## Mg<sub>2</sub>TaNi<sub>3</sub>Bi<sub>3</sub> (Cc)
ML-r2SCAN shifted to the HSE06 gap with spin–orbit coupling results
predicted onset above band gap: 0.215 eV

## ordered K<sub>2</sub>MnMo<sub>0.25</sub>W<sub>0.75</sub>O<sub>6</sub> (P2<sub>1</sub>/c)
ML-r2SCAN+U shifted to the HSE06 gap results
predicted onset above band gap: 0.151 eV

## AgGeInS₄ (I4̄, No. 82)
ML-r2SCAN shifted to the HSE06 gap with spin–orbit coupling results
predicted onset above band gap: 0.107 eV

## Cs<sub>3</sub>AsS<sub>3</sub> (C2/m)
ML-r2SCAN+rVV10 shifted to the HSE06 gap results
predicted onset above band gap: 0.102 eV

## KGd(NH<sub>2</sub>)<sub>4</sub> (Cc)
ML-r2SCAN shifted to the HSE06 gap results
predicted onset above band gap: 0.139 eV

## C12H14N4O6Ca (P-1)
ML-r2SCAN+rVV10 shifted to the HSE06 gap results
predicted onset above band gap: 0.048 eV

## NaEuPS<sub>4</sub> (Cmcm)
ML-r2SCAN shifted to the HSE06 gap results
predicted onset above band gap: 0.077 eV

## Cl₅InMnSn (C2/c, No. 15)
ML-r2SCAN+U+rVV10 shifted to the HSE06 gap results
predicted onset above band gap: 0.143 eV

## C<sub>11</sub>H<sub>10</sub>F<sub>2</sub>O<sub>2</sub> (P-1)
ML-r2SCAN+rVV10 shifted to the HSE06 gap results
predicted onset above band gap: 0.045 eV

## RbAgMnCl6 (C2)
ML-r2SCAN+rVV10 shifted to the HSE06 gap results
predicted onset above band gap: 0.053 eV

## C<sub>14</sub>H<sub>18</sub>N<sub>4</sub> (Pc)
ML-r2SCAN+rVV10 shifted to the HSE06 gap results
predicted onset above band gap: 0.067 eV

## Ti<sub>3</sub>AlCo<sub>4</sub>Bi<sub>8</sub>O<sub>24</sub> (Pm)
ML-r2SCAN+U shifted to the HSE06 gap results
predicted onset above band gap: 0.609 eV

## Li₄O₆RuSb (C2, No. 5)
ML-r2SCAN shifted to the HSE06 gap results
predicted onset above band gap: 0.055 eV

## SrHNbO<sub>4</sub> (P1)
ML-r2SCAN shifted to the HSE06 gap results
predicted onset above band gap: 0.140 eV

## Mn<sub>5</sub>Sb(PO<sub>4</sub>)<sub>6</sub> (P1)
ML-r2SCAN+U shifted to the HSE06 gap results
predicted onset above band gap: 0.190 eV

## Na<sub>3</sub>Mg<sub>2</sub>F<sub>7</sub> (I4/mmm)
ML-r2SCAN shifted to the HSE06 gap results
predicted onset above band gap: 0.238 eV

## La2Si2O7 (Fd-3m)
ML-r2SCAN shifted to the HSE06 gap with spin–orbit coupling results
predicted onset above band gap: 0.434 eV

## NaAgCeSe<sub>3</sub> (Cmcm)
ML-r2SCAN+rVV10 shifted to the HSE06 gap results
predicted onset above band gap: 0.236 eV

## LiYSe<sub>2</sub> (P-3m1)
ML-r2SCAN+rVV10 shifted to the HSE06 gap results
predicted onset above band gap: 1.128 eV

## LiYNH (P4/nmm)
ML-r2SCAN shifted to the HSE06 gap results
predicted onset above band gap: 0.610 eV

## CoPtGa<sub>2</sub>O<sub>6</sub> (I4<sub>1</sub>/acd)
ML-r2SCAN+U shifted to the HSE06 gap results
predicted onset above band gap: 0.299 eV

## C14H10Cl4Be2N8 (P21/c)
ML-r2SCAN+rVV10 shifted to the HSE06 gap results
predicted onset above band gap: 0.060 eV

## Na<sub>3</sub>Cr<sub>3</sub>SnS<sub>8</sub> (R-3m)
ML-r2SCAN shifted to the HSE06 gap results
predicted onset above band gap: 0.289 eV

## Ba<sub>4</sub>Sr<sub>8</sub>O<sub>15</sub> (P4<sub>2</sub>/nmc)
ML-r2SCAN shifted to the HSE06 gap results
predicted onset above band gap: 0.322 eV